Estimated by a model fitted to DFT

We ran ML-r2SCAN+rVV10 on the P2₁/m Nb₂Se₃(101̄)/P3̄m1 Zr₅Te₆(112̄0) interface and found that its W_sep is 0.94 J/m². We ran ML-r2SCAN+rVV10 on the P6₃/mcm Ta₅N₆(0001)/P6₃/mmc Hf₂S(0001) interface and found that its W_sep is 2.78 J/m².